Machine-learning estimates, not calculations

Formula; Functional; Remark; Separation work [J m-2]
film of PdCoO2(01-12) on SrSn(001); ML-predicted r2SCAN+rVV10; -; 1.5
film of YSi(010) on ZrRu(110); ML-predicted r2SCAN+rVV10; -; 2.31
film of CaMg2Bi2(0001) on CaAgAs(10-10); ML-predicted r2SCAN+rVV10; -; 1.22
Cmcm CrB(021) on Fm-3m KH(110); ML-predicted r2SCAN+rVV10; this method failed a lab check: work of separation; 1.12
film of YIr2(110) on NbAs(001); ML-predicted r2SCAN+rVV10; -; 4.47
film of LuNbO4(010) on Ba2OTe(001); ML-predicted r2SCAN+rVV10; -; 0.69
film of NiSi2(111) on Ta(110); ML-predicted r2SCAN+rVV10; -; 3.9
film of ZrPtGe(001) on SrNiF6(11-20); ML-predicted r2SCAN+rVV10; this method failed a lab check: work of separation; 3.5
film of TiN(100) on CoSn(20-21); ML-predicted r2SCAN+rVV10; -; 1.5
Im-3m W(110) on P42/mmc PtS(100); ML-predicted r2SCAN+rVV10; this method failed a lab check: work of separation; 2.93
film of RbAlF4(100) on Y6WO12(01-12); ML-predicted r2SCAN+rVV10; -; 1.25
film of Hf3Ge(110) on Ta2C(0001); ML-predicted r2SCAN+rVV10; -; 5
film of PdHg(110) on MoP(10-11); ML-predicted r2SCAN+rVV10; -; 2.58
film of TaIrTe4(001) on Cu3PSe4(010); ML-predicted r2SCAN+rVV10; this method failed a lab check: work of separation; 0.41
film of RuAl(110) on CoSi(100); ML-predicted r2SCAN+rVV10; -; 4.24
film of La2O2S(0001) on Ag2BaSnS4(100); ML-predicted r2SCAN+rVV10; -; 0.52